Surrogate-model predictions for real and hypothetical materials (not calculations)

When Sc6Ge3BTe12S (space group P1) (for T = 300 K) is calculated with ML-r²SCAN+rVV10, the phonon thermal conductivity of the isotopically pure crystal is 1.10 W/(m K).

We ran ML-r²SCAN on KAuPSeS2 (space group C2/m) (for T = 300 K) and found that its phonon thermal conductivity of the isotopically pure crystal is 0.56 W/(m K).

When the dilute limit of Si doping in A15 molybdenum is calculated with ML-r²SCAN, the E_sol relative to the pure solute element is -0.81 eV.

We ran ML-r²SCAN+rVV10 with HSE06 band edges on monolayer GeS on 1T-TaS2 (remark: this method failed a lab check) and found that its ΦBn is 1.94 eV.

We ran ML-r²SCAN+U on the (100) surface of Cs6Ta2O7 (space group P21/c) and found that its ionization energy is 1.79 eV.

When Zr5Si3 on GaN(000-1) is calculated with ML-r²SCAN, the interfacial energy is 0.35 J m⁻².

We ran ML-r²SCAN+rVV10 on Al2OTe2 (space group Ibam) and found that its bulk modulus B0 is 32.2 GPa.

When the a-SiO2/a-HfO2 interface with P–W oxide interlayer (cation ratio 50:50) is calculated with ML-r²SCAN (remark: a learned potential made the glass; this method failed a lab check; the HfO2 is largely crystalline), the Vth shift is -0.353 V.

When amorphous Ni51B23P26 (at.%) is calculated with ML-r²SCAN (remark: a learned potential made the glass), the mass density ρm is 6.22 g cm⁻³.

We ran ML-r²SCAN on Mg3ZrO5 (100) (space group P-1) (from the bulk band edges) and found that its ionization energy is 5.94 eV.

When a film of P63/mmc Ru(10-10) on Pm-3m BaMoO3(100), fit 4 is calculated with ML-r²SCAN+rVV10 (remark: this method failed a lab check), the ideal work of separation (W_sep) is 3.06 J m⁻².

When amorphous Ti26B23N38H13 (at.%, ρ = 1.845 g/cm³) is calculated with ML-r²SCAN (remark: a learned potential made the glass), the static relative permittivity is 12.6.